Machine-learning estimates (not simulated directly).

1. La6Ce3N10 (C2/m): ML-hybrid DFT (HSE06) electronic part of the relative permittivity (ε_el) 8.3
2. Al0.0625Ga0.9375As0.8125Sb0.1875/In0.5Al0.5As0.75P0.25 heterojunction, strained to Al0.75Ga0.25As (110): ML-HSE06 + SOC (remark: this method failed a lab check) valence band discontinuity ΔE_v (positive if higher in Al0.0625Ga0.9375As0.8125Sb0.1875) 0.47 eV
3. HfCo2Zn (P4/mmm, no. 123): ML-DFT (r2SCAN) formation energy -0.19 eV/atom
4. Ti2V2C7S8 (P3, no. 143): ML-DFT (r2SCAN) bulk resistivity at room temperature 61 micro-ohm cm
5. amorphous Ge–Si–Sb (11 at.% Ge, 65 at.% Si and 24 at.% Sb): ML-r²SCAN+D3 (remark: a learned potential made the glass) form. energy -0.21 eV/atom
6. BiCuS2(100) (Pnma)/Cu2ZnGeSe4(001) (I-42m) junction: ML-r²SCAN+rVV10 with HSE06 band edges valence band discontinuity ΔE_v (positive if higher in BiCuS2) -0.24 eV
7. V5MnFeSi (Imm2, no. 44): ML-DFT (r2SCAN) estimated bandgap energy 0.00 eV
8. Ca2Ga6Si3Te3Se6 (P-1, no. 2): ML-HSE06+D3 estimated bandgap energy 1.52 eV
9. Zr3NbAl2B12(100) slab (I4mm, no. 107): ML-DFT (r2SCAN) surface energy 2.28 J m⁻²
10. In0.625Ga0.375As/In0.1875Al0.8125As0.125Sb0.875 on In0.25Al0.75Sb(001): ML-HSE06 + SOC (remark: this method failed a lab check) valence band discontinuity ΔE_v (positive if higher in In0.625Ga0.375As) 0.05 eV
11. CeThZr6O16 (Cm): ML-DFT (r2SCAN) static dielectric constant κ 29.7
12. TaAl3 on top of In2AsP(110): ML-r²SCAN with HSE06 band edges (remark: this method failed a lab check) Schottky barrier Φ_n -0.17 eV
13. Bi2In4S9(101) (P2_1/m)/MgB4(001) (Pnma) junction: ML-r²SCAN+rVV10 with HSE06 band edges valence band discontinuity ΔE_v (positive if higher in Bi2In4S9) -2.14 eV
14. CaAlF5 (P2_1/c, no. 14), paired Ca-on-Al and Al-on-Ca antisites, charge: 0: ML-r²SCAN+U energy required to interchange two atoms on nearby lattice sites 2.74 eV
15. SrCaHg2O4 (R-3m, no. 166): ML-DFT (r2SCAN) modulus of rigidity 15.5 GPa
16. (NH4)2Cd(PO3F)2·2H2O (C2/m, no. 12): ML-r²SCAN+rVV10 m_e* 0.56 m_e
17. BaB2O4 (P2_1/c, no. 14), Cu_i center: an ML model of the study of a defect (r²SCAN, against HSE06's band edges) (remark: further charges may be stable) defect formation energy (DFE) with E_F at the center of the band gap, under defect-favoring growth conditions 3.50 eV
18. BiScO4 (P-42_1m, no. 113): ML-r²SCAN+rVV10 bulk modulus 170 GPa
19. Cd3Mn on amorphous HfO2: ML-DFT (r2SCAN) (remark: a learned potential made the glass; this method failed a lab check) Φ_m,eff 3.79 eV
20. CaCd3O4 (Cm, no. 8), F_O center: ML-hybrid DFT (HSE06) (remark: further charges may be stable) (1+/0) CTL above the VBM 1.87 eV
21. YRh5 on Si(001), with segregated Mg: ML-DFT (r2SCAN) interface energy -2.62 J m⁻²
22. monolayer HfS2 contacted by HfTe2: ML-r²SCAN+rVV10 with HSE06 band edges (remark: this method failed a lab check) Schottky barrier Φ_n 0.26 eV
23. ScAl3(100) (Pm-3m)/MgCN2(01-12) (R-3m) interface: ML-r²SCAN+rVV10 (remark: this method failed a lab check) W_sep 0.61 J m⁻²
24. amorphous Ge84Nb16 oxynitride with 54% N: ML-r²SCAN+rVV10 (remark: a learned potential made the glass) Young's modulus 104 GPa